Machine-learning estimates, not calculations

film of orthorhombic LaYO3 (001) on tetragonal InGaAs2 (100) [zincblende (110)] by ML-estimated r2SCAN+rVV10 → work of separation W_sep 1.19 J/m^2
film of tetragonal ScPO4 (110) on tetragonal HfSiO4 (110) by ML-estimated r2SCAN+rVV10 → work of separation W_sep 1.45 J/m^2
Cmcm Nb2B3(111) on Fm-3m KCl(100) by ML-estimated r2SCAN+rVV10 (remark: this method failed a lab check: work of separation) → work of separation W_sep 0.63 J/m^2
film of cubic ZrN (100) on hexagonal WS2 (0001) by ML-estimated r2SCAN+rVV10 (remark: this method failed a lab check: work of separation) → work of separation W_sep 0.95 J/m^2
film of cubic YMg (100) on hexagonal Tc (0001) by ML-estimated r2SCAN+rVV10 → work of separation W_sep 3.25 J/m^2
film of cubic Au (111) on orthorhombic Cu2SnTe3 (010) by ML-estimated r2SCAN+rVV10 → work of separation W_sep 0.92 J/m^2
film of monoclinic BiO2 (111) on hexagonal WSe2 (0001) by ML-estimated r2SCAN+rVV10 → work of separation W_sep 0.4 J/m^2
film of orthorhombic Nb2C (100) on cubic HfB12 (110) by ML-estimated r2SCAN+rVV10 → work of separation W_sep 4.73 J/m^2
film of cubic SrCl2 (111) on rhombohedral Ba3P2O8 (0001) by ML-estimated r2SCAN+rVV10 → work of separation W_sep 0.23 J/m^2
film of cubic C (111) on cubic PbSe (100) by ML-estimated r2SCAN+rVV10 → work of separation W_sep 2.16 J/m^2
film of cubic Co (111) on cubic Ni3Ge (111) by ML-estimated r2SCAN+rVV10 → work of separation W_sep 4.41 J/m^2
film of hexagonal Ta3AlC2 (0001) on orthorhombic Ga (111) by ML-estimated r2SCAN+rVV10 → work of separation W_sep 3.54 J/m^2
I4/m Nb4N5(001) on I4/mmm SrO2(001) by ML-estimated r2SCAN+rVV10 (remark: this method failed a lab check: work of separation) → work of separation W_sep 1.87 J/m^2
film of cubic TbTe (100) on monoclinic MnPS3 (001) by ML-estimated r2SCAN+rVV10 (remark: this method failed a lab check: work of separation) → work of separation W_sep 0.66 J/m^2
film of hexagonal Be (10-10) on cubic ScNi2 (100) by ML-estimated r2SCAN+rVV10 → work of separation W_sep 3.98 J/m^2
Cmc21 Bi2SiO5(100) on P2/c YTaO4(001) by ML-estimated r2SCAN+rVV10 → work of separation W_sep 2.09 J/m^2
film of cubic Cs (110) on rhombohedral Bi (0001) by ML-estimated r2SCAN+rVV10 → work of separation W_sep 0.55 J/m^2
CuPd (110)/NiGe (011) (MnP structure) stack by ML-estimated r2SCAN+rVV10 (remark: this method has passed no lab check, and failed one on pairs that react) → work of separation W_sep 3.06 J/m^2
film of cubic YAg (100) on orthorhombic ZrSi (010) by ML-estimated r2SCAN+rVV10 → work of separation W_sep 2.64 J/m^2
film of cubic Sc4C3 (100) on monoclinic HfZrO4 (001) [ferroelectric hafnia (100)] by ML-estimated r2SCAN+rVV10 → work of separation W_sep 1.99 J/m^2
film of cubic Nb (100) on rhombohedral CaCN2 (11-20) by ML-estimated r2SCAN+rVV10 (remark: this method failed a lab check: work of separation) → work of separation W_sep 1.48 J/m^2
film of cubic TiRu (100) on trigonal BaMg2As2 (0001) by ML-estimated r2SCAN+rVV10 (remark: this method failed a lab check: work of separation) → work of separation W_sep 2.33 J/m^2
Cmcm TiSi2(010) on R-3m Bi(01-12) by ML-estimated r2SCAN+rVV10 → work of separation W_sep 1.71 J/m^2
I4/mcm Zr2Ni(110) on P6/mmm ThIr5(0001) by ML-estimated r2SCAN+rVV10 → work of separation W_sep 6.78 J/m^2
film of cubic HoRh (100) on tetragonal BaTiO3 (110) by ML-estimated r2SCAN+rVV10 (remark: this method failed a lab check: work of separation) → work of separation W_sep 2.1 J/m^2
film of cubic ZnS (110) on rhombohedral YOF (0001) by ML-estimated r2SCAN+rVV10 → work of separation W_sep 0.29 J/m^2
film of cubic Mg2Sn (110) on tetragonal CuInSe2 (110) by ML-estimated r2SCAN+rVV10 → work of separation W_sep 0.86 J/m^2
Ce (111)/ZrO2 (001) (tetragonal zirconia structure) stack by ML-estimated r2SCAN+rVV10 (remark: this method failed a lab check: a work of adhesion's change between two substrates) → work of separation W_sep 1.96 J/m^2
film of orthorhombic Ga (111) on hexagonal K3Sb (10-10) by ML-estimated r2SCAN+rVV10 (remark: this method failed a lab check: work of separation) → work of separation W_sep 0.83 J/m^2
Ba (110)/RuO2 (100) (rutile structure) stack by ML-estimated r2SCAN+rVV10 (remark: this method has passed no lab check, and failed one on pairs that react) → work of separation W_sep 3.25 J/m^2
film of cubic PtAl (110) on orthorhombic LaYO3 (100) by ML-estimated r2SCAN+rVV10 (remark: this method failed a lab check: work of separation) → work of separation W_sep 1.66 J/m^2
I-42d CuAlTe2(110) on Pbam PbZrO3(100) by ML-estimated r2SCAN+rVV10 → work of separation W_sep 0.88 J/m^2